# Approximate values from a learned model (not first-principles results)

- Ba$_{2}$Zr$_{7}$O$_{16}$ (Aea2): ML-DFT-r2SCAN r2SCAN band gap without spin-orbit coupling 4.12 eV
- Sr$_{2}$VO$_{2}$F$_{5}$ (Cm): ML-DFT-r2SCAN r2SCAN band gap without spin-orbit coupling 3.46 eV
- NaAuI$_{2}$ (R-3m): ML-DFT-r2SCAN r2SCAN band gap without spin-orbit coupling 2.87 eV
- Ca$_{2}$Hf$_{2}$Br$_{9}$Cl$_{3}$ (Cc): ML-DFT-r2SCAN r2SCAN band gap without spin-orbit coupling 3.62 eV